Surrogate-model predictions

Compound & Space group & System & Method & Remark & Result \\
\hline
wurtzite GaN & - & Re on Ga's site next to interstitial Mn & ML-HSE06 & shallow levels aren't counted & transition level below conduction band (+1/0) 0.79 eV \\
wurtzite AlN & P63mc & nearest-neighbor pair of tin on the aluminum site and carbon on the aluminum site & ML-predicted HSE06 & shallow levels aren't counted & depth of the 0/-2 level below the CBM 1.27 eV \\